Surrogate-model predictions

At the ML-predicted r2SCAN level, Ge interstitial, q = +2 in θ-Al2O3 shows a migration barrier of 0.91 eV.

At the estimated HSE06 level, Ta(i) in charge state 0 in ZrO2 (monoclinic) shows a migration barrier of 2.63 eV.

At the ML-HSE06 level, Ca_i [+2] in WS2 (bulk 2H) shows a long-range migration barrier of 1.34 eV.

At the surrogate r2SCAN level, interstitially diffusing Cd in the +1 charge state in Si2N2O [Cmc21] (orthorhombic) shows an energy barrier for diffusion (excluding formation) of 0.56 eV.

At the ML-estimated HSE06 level, Ru_C–V_C pair carrying total charge -2 in diamond shows a migration enthalpy of 7.87 eV.

According to ML-r2SCAN, Sb in interstitial configuration in the +5 charge state in Cu2O [Pn-3m] (cuprite) has an activation energy for migration of 1.28 eV.

At the estimated r2SCAN level, B(i) carrying total charge +1 in rock-salt MgO shows a kinetic barrier to long-range diffusion of 1.92 eV.

According to estimated r2SCAN, mobile interstitial N, q = +5 in SnO2 (rutile) has an activation energy for migration of 1 eV.